Compound  Method  Remark  Predicted band gap including tail states [eV]
melt-quenched amorphous magnesium tellurium oxide (Te/(Mg+Te) = 0.5)  ML-r²SCAN  a learned potential made the glass  2.7